A fitted model's guesses for materials that may not exist (not first-principles results)

Within ML-r²SCAN+rVV10, Mn15AlIn2Se36 [I-43m, No. 217] is found to have an intraband plasma frequency of 1.26 eV.
Within ML-r2SCAN, Rh2GeMo4 [Cmmm, No. 65] is found to have an intraband plasma frequency of 4.77 eV.
ZnMo6Te6 [C2, No. 5] was studied in ML-r2SCAN, where its intraband plasma frequency equals 0.90 eV.
Er6MnSb2 [P-62m, No. 189] was studied in ML-r2SCAN, where its intraband plasma frequency equals 1.71 eV.
Sc9In2Ge9Pd16 [P2/m, No. 10] was studied in ML-r2SCAN, where its intraband plasma frequency equals 2.72 eV.
Within ML-r²SCAN+rVV10, Sr3Ag3BiSb2 [P6_3/mmc, No. 194] is found to have an intraband plasma frequency of 0.74 eV.
Ag4Ga [I4/m, No. 87] was studied in ML-r2SCAN, where its intraband plasma frequency equals 7.94 eV.
Within ML-r2SCAN, Ba2Cu5Ga4 [Fmmm, No. 69] is found to have an intraband plasma frequency of 3.62 eV.
Within ML-r²SCAN+rVV10, ordered Sc2Se2.5S0.5 [C2/m, No. 12] is found to have an intraband plasma frequency of 0.81 eV.
Ba4Sr12Ag2GeIr2Pt3 [P2/m, No. 10] was studied in ML-r2SCAN, where its intraband plasma frequency equals 1.59 eV.
Y4RuIr [P21/c] was studied in ML-r2SCAN, where its intraband plasma frequency equals 2.14 eV.
MgScCo3Ni9Ag [P4mm, No. 99] was studied in ML-r2SCAN, where its intraband plasma frequency equals 4.23 eV.
Within ML-r2SCAN, Fe2Rh5Cu [I4/mmm, No. 139] is found to have an intraband plasma frequency of 4.48 eV.
NbNi9Cu2 [P4/mmm] was studied in ML-r2SCAN, where its intraband plasma frequency equals 3.16 eV.
Y2Ni3As [Fmmm, No. 69] was studied in ML-r2SCAN, where its intraband plasma frequency equals 2.63 eV.
Within ML-r2SCAN, CaYSi2 [Cmcm, No. 63] is found to have an unscreened plasma frequency ωp from the r²SCAN functional of 2.67 eV.